Surrogate-model predictions

ML-HSE06 gives a nearest-neighbor pair of Re on the Hf site and an Al atom occupying a Hf site in monoclinic HfO2 an energy lowering upon pairing, Al_Hf(-1) + Re_Hf(+1) → Al_Hf–Re_Hf(0) of 0.35 eV.